Machine-learning estimates, not calculations

ZrMo$_{2}$O$_{8}$(001) (C2/c)/BaB$_{2}$Se$_{6}$(001) (Cmce) | ML-r²SCAN+rVV10 | W$_{sep}$: 0.4 J m-2
Pm-3m YPt3(100) on Pnnm InS(010) | ML-r²SCAN+rVV10 (remark: this method failed a lab check: work of separation) | W$_{sep}$: 2.26 J m-2
YRh$_{2}$(110) (Fd-3m)/CuI(110) (F-43m) | ML-r²SCAN+rVV10 (remark: this method failed a lab check: work of separation) | W$_{sep}$: 1.69 J m-2
Nb$_{2}$Se$_{3}$(10-1) (P2$_{1}$/m)/NbN(10-10) (P-6m2) | ML-r²SCAN+rVV10 | W$_{sep}$: 0.44 J m-2